Estimates, from a fitted model

Columns: ML-estimated band gap energy [electronvolts]; ML-estimated energy of formation [eV/atom]; ML-estimated coefficient of thermal expansion [10⁻⁶/K]
Li5Pb1.9Hg0.1O6 = 2.60 -1.65 18.4
K5NiH2O4 = 2.02 -1.38 25.8
Ga3SbP1.25N0.75 = 0.89 -0.32 6.6
CsLa2AgSe4 = 2.02 -1.76 15.7
Mn2PHO5 = 5.13 -2.20 10.1
K2ZnSn0.81Si0.19Se4 = 2.28 -0.98 28.2
Ca3La4Cu4Mn2O17 = 1.48 -2.60 12.9
Br0.603I0.067Se2 = 1.74 -0.07 33.1
Sr2YSbO6 = 4.14 -3.03 8.3
KGaSiSe4 = 2.94 -0.93 20.2
Zn0.2Ga0.8Sb0.87Se0.13 = 0.79 -0.28 7.4
Ba4Ga4SnTe12 = 0.94 -1.04 16.3
Rb2Se0.95S0.05 = 2.32 -1.29 30.3
K2Ba6Cd3Sb2S13 = 2.52 -1.52 16.6
GaPTeO3 = 3.70 -1.87 10.4
Ba6AlN5 = 1.12 -0.83 15.2
W0.8Ge0.2S2 = 1.61 -0.74 7.7
Rb7Ti2Bi2I9Cl12 = 1.42 -1.51 32.5
Zr0.3Ti0.7S3 (#11) = 1.21 -1.36 12.9
Gd4Co(SeO)4 = 1.02 -2.60 11.6
Zn0.8Bi2.1Ag0.1Te3.6Se0.4 = 0.42 -0.29 16.5
GaAs0.9Bi0.1 = 0.82 -0.36 6.1
Mg0.5Mn0.5SiN2 = 3.76 -1.23 5.2
Br2HLiRb2 (Pnma) = 4.93 -1.41 37.8